According to ML-r2SCAN meta-GGA, Zn$_{5}$Rh$_{2}$Ba (Immm) (remark: probably metallic, and in good metals electrons carry most of the heat) has an amorphous limit of the lattice thermal conductivity of 0.530 W m-1 K-1.
According to ML-r2SCAN meta-GGA, Sn$_{5}$PtCa$_{3}$ (P-62m) (remark: probably metallic, and in good metals electrons carry most of the heat) has an amorphous limit of the lattice thermal conductivity of 0.379 W m-1 K-1.
At the ML-r2SCAN meta-GGA level, BaCa9Y4Cu2Ir2 (P-6) (remark: probably metallic, and in good metals electrons carry most of the heat) shows an amorphous limit of the lattice thermal conductivity of 0.375 W m-1 K-1.
At the ML-r2SCAN meta-GGA level, ZnCr$_{5}$O$_{8}$ (F-43m) shows an amorphous limit of the lattice thermal conductivity of 1.79 W m-1 K-1.
According to ML-r2SCAN meta-GGA, Rh$_{4}$CrMnBa$_{16}$ (Pmmm) (remark: probably metallic, and in good metals electrons carry most of the heat) has an amorphous limit of the lattice thermal conductivity of 0.214 W m-1 K-1.
At the ML-r2SCAN meta-GGA level, CoPrGe$_{3}$ (Cmmm) (remark: probably metallic, and in good metals electrons carry most of the heat) shows an amorphous limit of the lattice thermal conductivity of 0.85 W m-1 K-1.
According to ML-r2SCAN meta-GGA, Ba2GeZrO6 (Fm-3m) has an amorphous limit of the lattice thermal conductivity of 1.49 W m-1 K-1.
At the ML-r²SCAN+rVV10 level, Ti$_{3}$CsBr$_{7}$ (Pmma) shows an amorphous limit of the lattice thermal conductivity of 0.355 W m-1 K-1.
According to ML-r²SCAN+rVV10, CaSbSe$_{4}$ (C2/m) (remark: probably metallic, and in good metals electrons carry most of the heat) has an amorphous limit of the lattice thermal conductivity of 0.409 W m-1 K-1.
According to ML-r2SCAN meta-GGA, LaGa5CuSiAu (Amm2) (remark: probably metallic, and in good metals electrons carry most of the heat) has an amorphous limit of the lattice thermal conductivity of 0.691 W m-1 K-1.
According to ML-r2SCAN meta-GGA, Ca$_{2}$Si$_{4}$IrPt$_{3}$ (P6$_{3}$/mmc) (remark: probably metallic, and in good metals electrons carry most of the heat) has an amorphous limit of the lattice thermal conductivity of 0.822 W m-1 K-1.
At the ML-r2SCAN meta-GGA level, RhIr$_{3}$Ga$_{8}$Zn$_{2}$La$_{2}$ (P3m1) (remark: probably metallic, and in good metals electrons carry most of the heat) shows an amorphous limit of the lattice thermal conductivity of 0.694 W m-1 K-1.
At the ML-r²SCAN+rVV10 level, C12H10F3N2Sb (P-1) shows an amorphous limit of the lattice thermal conductivity of 0.811 W m-1 K-1.
According to ML-r²SCAN+rVV10, Ga$_{2}$Sr$_{2}$BaSb$_{4}$ (P2/m) (remark: probably metallic, and in good metals electrons carry most of the heat) has an amorphous limit of the lattice thermal conductivity of 0.390 W m-1 K-1.
At the ML-r2SCAN meta-GGA level, Al$_{4}$V$_{2}$Cu$_{2}$Ti$_{3}$ (Pmm2) (remark: probably metallic, and in good metals electrons carry most of the heat) shows an amorphous limit of the lattice thermal conductivity of 1.35 W m-1 K-1.
At the ML-r²SCAN+rVV10 level, Y8InBi5 (I-4) (remark: probably metallic, and in good metals electrons carry most of the heat) shows an amorphous limit of the lattice thermal conductivity of 0.458 W m-1 K-1.
According to ML-r2SCAN meta-GGA, ordered Ca$_{0.5}$Sr$_{0.5}$Au$_{3}$ (P4/mmm) (remark: probably metallic, and in good metals electrons carry most of the heat) has an amorphous limit of the lattice thermal conductivity of 0.370 W m-1 K-1.
At the ML-r²SCAN+rVV10 level, (C12H10O4N2)Cl2 (C2) shows an amorphous limit of the lattice thermal conductivity of 0.95 W m-1 K-1.
According to ML-r2SCAN meta-GGA, Ru$_{4}$KS$_{8}$ (F-43m) (remark: probably metallic, and in good metals electrons carry most of the heat) has an amorphous limit of the lattice thermal conductivity of 0.668 W m-1 K-1.
According to ML-r2SCAN meta-GGA, Ta$_{6}$Sc$_{3}$Sb$_{3}$PSe$_{2}$ (I4/mmm) (remark: probably metallic, and in good metals electrons carry most of the heat) has an amorphous limit of the lattice thermal conductivity of 0.634 W m-1 K-1.
At the ML-r2SCAN meta-GGA level, AlMgSc$_{2}$ (P4/mmm) (remark: probably metallic, and in good metals electrons carry most of the heat) shows an amorphous limit of the lattice thermal conductivity of 1.05 W m-1 K-1.
According to ML-r²SCAN+U, IrTc$_{2}$Sr$_{6}$O$_{12}$ (C2/m) has an amorphous limit of the lattice thermal conductivity of 1.22 W m-1 K-1.
According to ML-r2SCAN meta-GGA, Ga2CuFe2Si (R-3) (remark: probably metallic, and in good metals electrons carry most of the heat) has an amorphous limit of the lattice thermal conductivity of 1.16 W m-1 K-1.
At the ML-r2SCAN meta-GGA level, Zn$_{2}$Y$_{3}$Te$_{4}$ (C2/m) (remark: probably metallic, and in good metals electrons carry most of the heat) shows an amorphous limit of the lattice thermal conductivity of 0.473 W m-1 K-1.
At the ML-r2SCAN meta-GGA level, Zn$_{2}$NiMn (Pmmn) (remark: probably metallic, and in good metals electrons carry most of the heat) shows an amorphous limit of the lattice thermal conductivity of 1.04 W m-1 K-1.
At the ML-r2SCAN meta-GGA level, AgAu$_{2}$Sb (Pmmm) (remark: probably metallic, and in good metals electrons carry most of the heat) shows an amorphous limit of the lattice thermal conductivity of 0.421 W m-1 K-1.
According to ML-r²SCAN+rVV10, Y$_{4}$Sn$_{10}$Te$_{3}$IrSe$_{12}$ (P2/m) (remark: probably metallic, and in good metals electrons carry most of the heat) has an amorphous limit of the lattice thermal conductivity of 0.469 W m-1 K-1.
According to ML-r²SCAN+rVV10, Ge$_{3}$H$_{6}$AgClN$_{4}$ (Pnma) has an amorphous limit of the lattice thermal conductivity of 0.727 W m-1 K-1.
According to ML-r2SCAN meta-GGA, IrMoNbZr (F-43m) (remark: probably metallic, and in good metals electrons carry most of the heat) has an amorphous limit of the lattice thermal conductivity of 0.96 W m-1 K-1.
According to ML-r2SCAN meta-GGA, Sc$_{4}$Mg$_{8}$CO (P2/c) (remark: probably metallic, and in good metals electrons carry most of the heat) has an amorphous limit of the lattice thermal conductivity of 1.03 W m-1 K-1.
At the ML-r²SCAN+rVV10 level, C$_{14}$H$_{11}$O$_{4}$Rb (C2/c) shows an amorphous limit of the lattice thermal conductivity of 0.84 W m-1 K-1.
At the ML-r2SCAN meta-GGA level, W$_{2}$Rh$_{3}$ (C2/m) (remark: probably metallic, and in good metals electrons carry most of the heat) shows an amorphous limit of the lattice thermal conductivity of 1.12 W m-1 K-1.